Estimates, from a fitted model

# ML-estimated Debye temperature θ_D [kelvin]; ML-estimated bulk modulus [gigapascals]; ML-estimated volume per atom V₀ [Å³ per atom]; ML-estimated melting point [kelvin]; ML-estimated formation enthalpy [eV/atom]
TaTiCu2 | 305 150 14.6 1486 -0.06
ZrCu3.93Mn1.07 | 339 130 13.9 1298 -0.16
YAgGe | 336 90 20 1752 -0.70
Co3GeN | 365 200 10.6 1238 -0.16
Se4H3P | 159 11 21 424 -0.09
Ca3Sb | 266 34 33 1577 -0.77
BaMn2C2H12O14 | 359 39 9.6 668 -1.47
CeAl3.84Ga0.16Sb12 | 234 51 27 992 -0.32
Ba0.8366Eu0.0534Ir4P12 | 388 160 16.4 1838 -0.74
Ba4Ga3O10 | 334 90 16.3 1778 -2.62
In2Ru | 315 130 18.8 1379 -0.15
YPd0.94Pt0.06P | 311 120 18.1 1793 -1.37
Ce8Mo4Cl2 | 159 46 27 1050 -0.51
Pr0.98Bi0.1215Sb0.6885Te1.21 | 211 59 30 1667 -1.33
GePd2Se | 214 110 17.2 999 -0.44
SiAsSe | 206 22 24 918 -0.38
LaSi4Co4 | 509 150 14.3 1734 -0.59
NdPtP | 263 130 19.8 1962 -1.42
YIO | 223 38 24 1705 -3.02
SrRh2Al2 | 298 100 19.3 1513 -0.74
EuFe2Si2 | 365 90 16.4 1569 -0.51
CaV6ZnP2O22 | 436 68 13.3 1102 -2.47
Sr2CuTe0.19W0.81O6 (space group I4/m) | 368 140 12.4 1921 -2.46
YCu15Te9Se | 210 67 20 1209 -0.30
LuOs3Si2 | 323 240 15.3 2437 -0.54
Sr0.4As2Fe2Ca0.6 | 265 65 18.0 1498 -0.60
Ce0.017La0.153Co4P11.64 | 635 160 14.2 1589 -0.47
In0.94Al0.06 | 125 42 26 399 -0.04
Ir0.58Rh0.3492Mn0.0108Se2 | 232 110 19.0 1378 -0.44
LaYSeSO | 280 80 22 1894 -3.02
LaCu0.384Ag0.016Te2 | 214 54 30 1523 -1.39
HfInRu | 281 150 18.3 1783 -0.52